Approximate values from a learned model for real and hypothetical materials (not first-principles results)

When amorphous H25C42Si33 at 1.929 g/cm³ is calculated with ML-r²SCAN+rVV10 (remark: a learned potential made the glass), the Young's modulus is 121 GPa.

We ran ML-DFT (r2SCAN) on the (010) surface plane of LiInGe2N4 [Pc] and found that its ionization energy is 5.39 eV.